Predictions of a model fitted to DFT for materials that may not exist (not calculations).

Compound; Space group; Case; Theory; Formation energy [eV]
HfO2; P21/c; neutral Hf vacancy, Hf-rich; ML-r2SCAN meta-GGA; 15.87